All values below are estimates from a machine-learned model of what the named method would give, not calculations or measurements. Some random noise has been added.

For an extra Zn atom between lattice sites located at the Si(100)/NiGe boundary (remark: an idealized interface), the dopant segregation energy (best interface site relative to the semiconductor interior, negative if the interface is preferred) at the estimated r2SCAN meta-GGA level of theory is -2.4 eV.
The estimated r2SCAN meta-GGA minimum segregation energy (interface minus semiconductor interior, at the most favourable site) for the Pt_i defect at the interface of Si(100) with an overlayer of Rh2Ge (Co2Si type) (remark: an idealized interface) is -2.11 eV.
For the interface segregation energy (lowest-energy interface site minus semiconductor bulk site) of the Mo interstitial at the plane of contact between Ga and Si(110) (remark: an idealized interface), estimated r2SCAN meta-GGA yields -2.0 eV.
Evaluating the minimum segregation energy (interface minus semiconductor interior, at the most favourable site) for the NbN/Ge(100) heterointerface hosting a single Nb interstitial (remark: an idealized interface) with estimated r2SCAN meta-GGA gives -2.64 eV.
For the Hf/Ge(110) interface with substitutional Si on the Ge site (remark: an idealized interface), we find the estimated r2SCAN meta-GGA bulk-to-interface transfer energy (dopant energy at the best interface site minus that in the semiconductor) to be about -0.1 eV.
Estimated dopant segregation energy (positive if the dopant prefers the semiconductor interior to every interface site) for a single N interstitial at an interface site in the Re/Si(110) stack (remark: an idealized interface) (estimated r2SCAN meta-GGA): -2.27 eV.
Within the estimated r2SCAN meta-GGA approximation, the interfacial segregation energy for interstitial Hf at the junction of LaZn4 and Si(100) (remark: an idealized interface) takes the value -1.3 eV.
The estimated r2SCAN meta-GGA value of the solute segregation energy (energy with the dopant at its preferred interface site less that with it in the semiconductor) for the a-Ta0.8Zr0.2O2.4/SiGe3(001) interface with an interstitial Mo atom (remark: an idealized interface; a learned potential made the glass) is -0.8 eV.
With exchange and correlation described by estimated r2SCAN meta-GGA, the segregation energy for Mg at a site normally held by Ge at the boundary between Ge(100) and a film of V3Ir (remark: an idealized interface) is -2.4 eV.
Next is a single Sb atom replacing Ge at the Ge(111) face beneath a layer of Zr (hcp) (remark: an idealized interface), where estimated r2SCAN meta-GGA puts the bulk-to-interface segregation energy at -1.1 eV.
Evaluating the minimum segregation energy (interface minus semiconductor interior, at the most favourable site) for the Mg_Ge substitutional defect placed at the Re (hcp)-on-Ge(100) interface (remark: an idealized interface) with estimated r2SCAN meta-GGA gives -2.3 eV.
The estimated r2SCAN meta-GGA value of the bulk-to-interface segregation energy for an extra Pt atom between lattice sites at the boundary between Si(100) and a film of HfGe2 (remark: an idealized interface) is -1.78 eV.
The estimated r2SCAN meta-GGA data give the segregation energy per atom (most stable interface position minus a position inside the semiconductor) for S substituting for Si at the junction of CaGe (CrB type) and Si(100) (remark: an idealized interface) as -2.8 eV.
